Estimates, from a fitted model

# ML-estimated band gap [electron volts]; ML-estimated static dielectric constant; ML-estimated Debye temperature θ_D [K]; ML-estimated formation enthalpy [eV/at.]
La3AgSO8: 3.98 16.4 340 -2.83
K2Zn(GeO3)2: 4.65 7.1 350 -2.02
AgZn4(BO3)3: 3.09 9.8 410 -2.04
Pb0.8Sr0.2O: 2.59 17.8 190 -1.53
BaKS3Tb: 3.52 11.4 260 -2.23
Fe4Se3O4: 1.09 14.4 310 -1.00
K5Ti3VO11: 2.96 13.5 400 -2.77
Cs4MgBi2Cl12: 3.27 11.2 160 -1.77
Ba1.94Sr0.06InSbSe5: 1.93 22.8 190 -1.31
Bi1.41Ce0.59Se2S: 0.45 62 190 -0.90
La3Zn3P7Mo2O17: 2.50 10.8 370 -2.52
Dy3TlCl10: 5.23 9.3 190 -2.38
Rb4Cd6Ge5Se18: 2.23 9.4 160 -0.73
K3CdB4.98Fe0.02O10: 3.47 5.7 370 -2.46
NaGa3O5: 4.34 8.4 430 -2.22
Li2Se2WO2: 2.25 7.1 200 -1.55
Ag0.38K0.62I: 3.65 6.7 120 -1.17
K2Zn3Se3Te: 2.66 9.8 200 -1.02
Ca2SiSe4: 2.82 9.3 250 -1.56
EuGaCuS3: 2.22 10.9 270 -1.33
TeBi0.92Sb0.08AsSe2 (#160): 0.39 124 180 -0.22
SnAg2In2Se6 (Cc): 1.31 12.5 170 -0.45
Cs0.9Ag0.1TlO: 1.87 11.3 130 -1.03
Cs2KSbCl6: 3.19 9.5 160 -1.76
Tl2CdGeO4: 2.89 15.4 190 -1.31
I0.7Rb0.3: 1.85 6.8 96 -1.03
RuGe2: 0.36 43.3 440 -0.27
CaIn2Se4: 2.16 13.5 200 -1.09
Yb4TiC2N4Cl8: 2.73 9.7 210 -1.77
KMn2O2: 2.33 13.2 370 -1.77
TbZn4B3O10: 3.87 9.4 450 -2.50
CsGa: 1.03 13.9 130 -0.22